Output of a DFT surrogate for real and hypothetical materials (not first-principles results).

Task: estimate the ML model of a dielectric-dependent hybrid with spin–orbit coupling result for the La₀.₅Y₀.₅Al₀.₅Sc₀.₅O₃/KTa₀.₅Nb₀.₅O₃ heterojunction (substrate: Ca₀.₅Pb₀.₅SnO₃(001)) (remark: this method failed a lab check).
Answer: electron barrier from the first layer into the second -3.09 eV

Q: What does an ML model of a dielectric-dependent hybrid with spin–orbit coupling give for Sr0.5Pb0.5TiO3/Ba0.5Sr0.5TiO3 on PbSnO3(001) (remark: this method failed a lab check)?
A: The electron barrier from the first layer into the second is -0.05 eV.

Task: estimate the ML model of a dielectric-dependent hybrid with spin–orbit coupling result for Ba0.5Sr0.5HfO3/BaZr0.75Ge0.25O3 on SrHf0.5Ti0.5O3(001) (remark: this method failed a lab check).
Answer: electron barrier from the first layer into the second -0.41 eV

Task: estimate the ML model of a dielectric-dependent hybrid with spin–orbit coupling result for Ba0.5Pb0.5HfO3/LaAlO3 on K0.5Ag0.5NbO3(001) (remark: this method failed a lab check).
Answer: electron barrier from the first layer into the second 0.95 eV

Task: estimate the ML model of a dielectric-dependent hybrid with spin–orbit coupling result for the LaScO₃/Ba₀.₅Pb₀.₅Hf₀.₇₅Ti₀.₂₅O₃ heterojunction (substrate: Ba₀.₅Ca₀.₅HfO₃(001)) (remark: this method failed a lab check).
Answer: electron barrier from the first layer into the second -1.84 eV

Q: What does an ML model of a dielectric-dependent hybrid with spin–orbit coupling give for the AgNbO₃/La₀.₅Y₀.₅LuO₃ heterojunction (substrate: SrTiO₃(001)) (remark: this method failed a lab check)?
A: The electron barrier from the first layer into the second is 3.95 eV.

Task: estimate the ML model of a dielectric-dependent hybrid with spin–orbit coupling result for the KNbO₃/LaAl₀.₇₅Lu₀.₂₅O₃ heterojunction (substrate: La₀.₅Bi₀.₅Al₀.₂₅In₀.₇₅O₃(001)) (remark: this method failed a lab check).
Answer: electron barrier from the first layer into the second 3.16 eV

Q: What does an ML model of a dielectric-dependent hybrid with spin–orbit coupling give for the β-(In₀.₁₂₅Ga₀.₈₇₅)₂O₃/β-(Al₀.₇₅Ga₀.₂₅)₂O₃ heterojunction (substrate: β-Ga₂O₃(010)) (remark: this method failed a lab check)?
A: The electron barrier from the first layer into the second is 1.69 eV.

Q: What does an ML model of a dielectric-dependent hybrid with spin–orbit coupling give for the Ba₀.₅Pb₀.₅Hf₀.₅Sn₀.₅O₃/CaSnO₃ heterojunction (substrate: Y₀.₅Bi₀.₅Sc₀.₇₅Lu₀.₂₅O₃(001)) (remark: this method failed a lab check)?
A: The electron barrier from the first layer into the second is -0.50 eV.

Task: estimate the ML model of a dielectric-dependent hybrid with spin–orbit coupling result for the β-(In₀.₁₂₅Ga₀.₈₇₅)₂O₃/β-AlIn₀.₅Ga₀.₅O₃ heterojunction (substrate: β-AlGaO₃(2̄01)) (remark: this method failed a lab check).
Answer: electron barrier from the first layer into the second 0.29 eV

Q: What does an ML model of a dielectric-dependent hybrid with spin–orbit coupling give for the β-(Al₀.₇₅Ga₀.₂₅)₂O₃/β-Al₀.₇₅In₀.₅Ga₀.₇₅O₃ heterojunction (substrate: β-Al₀.₂₅Ga₁.₇₅O₃(2̄01)) (remark: this method failed a lab check)?
A: The electron barrier from the first layer into the second is -1.09 eV.

Q: What does an ML model of a dielectric-dependent hybrid with spin–orbit coupling give for the CaHfO₃/K₀.₅Ag₀.₅SbO₃ heterojunction (substrate: CaHfO₃(001)) (remark: this method failed a lab check)?
A: The electron barrier from the first layer into the second is -4.04 eV.

Task: estimate the ML model of a dielectric-dependent hybrid with spin–orbit coupling result for the β-Al₀.₇₅In₀.₅Ga₀.₇₅O₃/β-(Al₀.₇₅In₀.₂₅)₂O₃ heterojunction (substrate: β-Ga₂O₃(001)) (remark: this method failed a lab check).
Answer: electron barrier from the first layer into the second 0.77 eV

Q: What does an ML model of a dielectric-dependent hybrid with spin–orbit coupling give for β-Al1.5Ga0.5O3/β-Al1.25Ga0.75O3 on β-Ga2O3(−201) (remark: this method failed a lab check)?
A: The electron barrier from the first layer into the second is -0.18 eV.

Task: estimate the ML model of a dielectric-dependent hybrid with spin–orbit coupling result for the β-Al₀.₇₅In₀.₂₅GaO₃/β-(Al₀.₆₂₅Ga₀.₃₇₅)₂O₃ heterojunction (substrate: β-Al₀.₂₅Ga₁.₇₅O₃(2̄01)) (remark: this method failed a lab check).
Answer: electron barrier from the first layer into the second 0.52 eV

Q: What does an ML model of a dielectric-dependent hybrid with spin–orbit coupling give for SrZr0.25Sn0.75O3/LaAl0.5Sc0.5O3 on Ba0.5Pb0.5TiO3(001) (remark: this method failed a lab check)?
A: The electron barrier from the first layer into the second is 1.34 eV.

Task: estimate the ML model of a dielectric-dependent hybrid with spin–orbit coupling result for the KNbO₃/SrSn₀.₂₅Ti₀.₇₅O₃ heterojunction (substrate: BaHf₀.₂₅Ti₀.₇₅O₃(001)) (remark: this method failed a lab check).
Answer: electron barrier from the first layer into the second 0.71 eV

Task: estimate the ML model of a dielectric-dependent hybrid with spin–orbit coupling result for the Sr₀.₅Pb₀.₅HfO₃/Sr₀.₅Pb₀.₅Sn₀.₅Ti₀.₅O₃ heterojunction (substrate: KTaO₃(001)) (remark: this method failed a lab check).
Answer: electron barrier from the first layer into the second -0.11 eV

Q: What does an ML model of a dielectric-dependent hybrid with spin–orbit coupling give for the β-Al₀.₅In₀.₂₅Ga₁.₂₅O₃/β-Al₀.₅In₀.₅GaO₃ heterojunction (substrate: β-Al₀.₂₅In₀.₂₅Ga₁.₅O₃(2̄01)) (remark: this method failed a lab check)?
A: The electron barrier from the first layer into the second is -0.11 eV.

Task: estimate the ML model of a dielectric-dependent hybrid with spin–orbit coupling result for SrZr0.5Ti0.5O3/CaSnO3 on PbSnO3(001) (remark: this method failed a lab check).
Answer: electron barrier from the first layer into the second -0.56 eV

Task: estimate the ML model of a dielectric-dependent hybrid with spin–orbit coupling result for the KTaO₃/LaScO₃ heterojunction (substrate: La₀.₅Y₀.₅Ga₀.₂₅Sc₀.₇₅O₃(001)) (remark: this method failed a lab check).
Answer: electron barrier from the first layer into the second 2.58 eV

Task: estimate the ML model of a dielectric-dependent hybrid with spin–orbit coupling result for the β-Al₀.₇₅In₀.₂₅GaO₃/β-(Al₀.₂₅Ga₀.₇₅)₂O₃ heterojunction (substrate: β-AlGaO₃(001)) (remark: this method failed a lab check).
Answer: electron barrier from the first layer into the second 0.01 eV

Task: estimate the ML model of a dielectric-dependent hybrid with spin–orbit coupling result for the NaNbO₃/PbZrO₃ heterojunction (substrate: NdGaO₃(001)) (remark: this method failed a lab check).
Answer: electron barrier from the first layer into the second 0.78 eV

Q: What does an ML model of a dielectric-dependent hybrid with spin–orbit coupling give for the CaZr₀.₅Ge₀.₅O₃/Ba₀.₅Sr₀.₅TiO₃ heterojunction (substrate: NaTaO₃(001)) (remark: this method failed a lab check)?
A: The electron barrier from the first layer into the second is -2.58 eV.